Estimates, from a fitted model

For each compound: ML-estimated average atomic volume [Å³]; ML-estimated formation enthalpy [eV/atom]; ML-estimated Debye θ [K]
KHoO<sub>7</sub>P<sub>2</sub> | 14.76 -3.01 378
HoMn<sub>0.5</sub>Ca<sub>0.5</sub>O<sub>3</sub> | 11.88 -3.27 459
N<sub>5</sub>H<sub>10</sub>I<sub>4</sub>S<sub>2</sub> | 16.23 -0.04 163
TbO<sub>0.05</sub>N<sub>0.95</sub> (space group Fm-3m) | 14.81 -1.89 453
NH<sub>4</sub>GaS<sub>2</sub>O<sub>8</sub> | 10.02 -1.32 402
Ba2Lu2Ag4Ge2S11 | 22.9 -1.22 228
Ba<sub>3</sub>H<sub>4</sub>S<sub>2</sub>O<sub>11</sub> | 13.11 -2.18 282
MnH4SO5 (space group P21/c) | 9.85 -1.37 369
HfCl<sub>4</sub>O<sub>12</sub> | 14.84 -0.54 244
B<sub>2</sub>ClS<sub>4</sub>Y | 20.3 -1.22 298
RhYb | 18.66 -0.73 208
CuCaTeF | 19.07 -2.02 227
KAgTeH6O6 | 11.45 -1.06 262
Tl<sub>3</sub>Be<sub>2</sub>KO<sub>7</sub> | 13.18 -1.57 281
Au<sub>4</sub>Ga<sub>2</sub>Sr | 19.51 -0.46 178
LiC<sub>6</sub>Cl<sub>4</sub>O<sub>2</sub> | 16.59 -0.47 222